Properties predicted by machine learning for known or invented materials (not calculations).

When Li3MnAsO6(001) surface (C2, monoclinic) (from the bulk band edges) is calculated with ML-HSE06 hybrid DFT, the VBM depth below vacuum is 6.4 eV.
When SrAg8Zn4 intermetallic (I4/mmm, tetragonal) is calculated with ML-HSE06 hybrid DFT, the predicted E_gap is 0.0 eV.